ML-HSE06 gives a Bi1 Ga1 Hf1 O5(100) slab [C2/c, #15] (from the bulk band edges) an E$_{vac}$ − E$_{VBM}$ of 6.62 eV.
ML-r2SCAN+rVV10 with HSE06 band edges predicts that Pt(001)/TiO$_2$(100) (rutile type) has an n-SBH of 0.59 eV.
ML-r2SCAN+rVV10 gives a-Al$_2$O$_3$–TeO$_2$–La$_2$O$_3$ (33.8 mol% Al$_2$O$_3$, 46.2 mol% TeO$_2$, 20 mol% La$_2$O$_3$) (remark: a learned potential made the glass) a Young's modulus of 74 GPa.
ML-r2SCAN+rVV10 with HSE06 band edges gives Ga(010)/rutile-structured ZnF$_2$(100) an n-SBH of 1.17 eV.
ML-r2SCAN with HSE06 band edges predicts that Li$_\text{Sr}$ in Al2 O6 Sr3 [I4/mmm, #139] (remark: further charges may be stable) has a (0/-1) thermodynamic transition level above the valence band edge of 0.69 eV.
ML-r2SCAN and HSE06 gives Bi4 Co1 O1 Se6 [P6$_3$mc, #186] a static k value of 59.4.
ML-r2SCAN and r2SCAN+rVV10 gives Sn3GeTe4 [Pm] a static k value of 48.2.
ML-r²SCAN predicts that YbAuH2 [Cmcm] has a heat of formation of -0.58 eV per atom.
an ML model of the study of adsorption in HSE06 (starting from r2SCAN's structures) gives a Mo1 Tc1(01$\bar{1}$2) slab [P$\bar{3}$m1, #164] a HSE06 ΔE$_{ads}$(H) of -0.96 eV.
ML-r²SCAN predicts that Ba1 Bi1 Cu1 La1 O5 [Pbcm, #57] has a hole effective mass of 0.56 mₑ.
ML-r²SCAN gives a-TiO$_2$–Al$_2$O$_3$–ZrO$_2$ (50.3 mol% TiO$_2$, 19.8 mol% Al$_2$O$_3$, 29.9 mol% ZrO$_2$) (remark: a learned potential made the glass) a static dielectric constant ε$_0$ of 20.1.
ML-r2SCAN+rVV10 gives Cl1 I2 O1 Ta1 [P2$_1$, #4] a modulus of rigidity of 13.2 GPa.